Estimated by a model fitted to DFT

According to ML-estimated r2SCAN+rVV10, the Pt3Ge(112)/Cr3C2(001) interface has a work of separation of 3.95 J m-2.